# Predictions of a model fitted to DFT for possibly hypothetical materials (not simulated directly)

With ML-r²SCAN, we obtain for MgVPd6 [P4/mmm] a Drude plasma energy ħΩ_p of 3.40 eV.
With ML-r²SCAN, we obtain for Ba2YNO6 [Fm-3m] an average lattice thermal conductivity κ_L at 300 K without isotope scattering (Boltzmann transport equation, r2SCAN) of 4.8 W m⁻¹ K⁻¹.
With ML-r2SCAN+rVV10, we obtain for orthorhombic PtLaSr [Pnma] a modulus of elasticity in shear of 14.8 GPa.
With ML-r2SCAN+rVV10, we obtain for Fd-3m LaNi2(111) on P4/mmm CoPt(101) (remark: this method failed a lab check) a W_sep of 3.18 J/m^2.
With ML-HSE06 on a learned potential's paths, we obtain for diffusion of interstitial Cd in cubic cadmium selenide (CdSe) [F-43m] (ion charge: 2, path: the easiest) a barrier height for migration of 0.54 eV.
Calculations on tetragonal Cr2La2CdO7 [I4/mmm] with ML-r2SCAN+U and HSE06 yield an ε_s of 29.0.
Calculations on rhombohedral Sr2SeTe [R-3m] with ML-r2SCAN and r2SCAN+rVV10 yield an ε_s of 10.2.
With ML-r²SCAN, we obtain for amorphous 60MgO-21.2P2O5-15WO3-3.8In2O3 (mol%) (remark: a learned potential made the glass) a static relative permittivity ε_r of 8.1.